These notes report only estimates from a machine-learned model of what the named methods would give, not calculations or measurements. Some random noise has been added.

Going by ML-estimated HSE06, the binding energy for substitutional Co on the Si site adjacent to substitutional Co on the Ge site in SiGe, ordered as zinc blende (the real alloy is random) (remark: all defects neutral) should be 0.50 eV.
With the ML-estimated r2SCAN functional, the interface segregation energy for an interface between Nb3Ga (relaxed from COD 1522559) and Ge(110) containing the Cl interstitial (remark: an idealized interface) works out to about -2.0 eV.
Here the pair binding strength (energy by which the neutral pair lies below its separate neutral constituents) for a complex of an interstitial O atom and Pd on the Ge sublattice at nearest-neighbour separation in SiGe, ordered as zinc blende (the real alloy is random) is given by ML-estimated HSE06 as about 0.38 eV.
Next is the W-on-Ge substitution and one C atom in place of a host Si atom in adjacent positions in the SiGe, ordered as zinc blende (the real alloy is random) lattice, where ML-estimated HSE06 puts the neutral-pair binding energy at about 1.1 eV.
In this work, the pair binding energy for a single La atom replacing Ge and Sc occupying one Ge site on neighbouring sites in SiGe (F-43m) (remark: all defects neutral) at the ML-estimated HSE06 level is about 1.20 eV.
The ML-estimated HSE06 prediction for the binding energy (separated minus paired, all defects neutral) of substitutional Au on the Si site as a nearest neighbour of the Ta-on-Hf substitution in hafnon, HfSiO4 is 4.95 eV.
With the ML-estimated r2SCAN functional, the solute segregation energy (energy with the dopant at its preferred interface site less that with it in the semiconductor) for substitutional Be at the interface of Si(001) with an overlayer of amorphous Hf0.6Mg0.4O1.6 (remark: an idealized interface; a learned potential made the glass) works out to -1.0 eV.
ML-estimated r2SCAN predicts the segregation energy (final minus initial energy as the dopant leaves the semiconductor interior for the best interface site) for a substitutional In atom at the HfH2 (relaxed from COD 2310961)/Si(001) interface (remark: an idealized interface) to be -1.42 eV.
For the defect in Si (Fd-3m) made by adding the Ag interstitial to a vacancy whose nearest neighbours include three Sb, the interstitial trapping energy (energy before capture minus energy after, neutral charge states throughout) at the ML-estimated HSE06 level of theory is about 2.4 eV.
In ML-estimated r2SCAN, the relaxed work of separation (cost per unit area of detaching the film, with the impurity on the more favourable face) associated with the Bi(0001)/Al-ended 211 MAX-type V2AlC(0001) boundary decorated with N at 0.43 monolayer coverage (remark: not checked against measurements) is 0.27 J/m².
This section concerns Ca(111) in contact with C-ended WC(0001) (tungsten carbide structure) across an interface containing 0.43 ML of O (remark: not checked against measurements), whose work of separation after relaxation in ML-estimated r2SCAN is 3.33 J/m2.
System: Bi occupying one Si site at an interface site in the Sc5Sn3/Si(001) stack (remark: an idealized interface); functional: ML-estimated r2SCAN; bulk-to-interface transfer energy (dopant energy at the best interface site minus that in the semiconductor): about -1.0 eV.
If you need the neutral-pair binding energy for an interstitial W atom and a single Hf atom replacing Ge side by side in germanium, ML-estimated HSE06 gives 1.7 eV.
The ML-estimated r2SCAN+rVV10 number for the relaxed separation work of Co(0001)/La2SiO5(100) (X1 oxyorthosilicate structure) with 7.6e14 atoms/cm² of Cr between film and substrate (remark: this method failed a lab check: a work of adhesion's change between two substrates) is 1.47 J/m2.
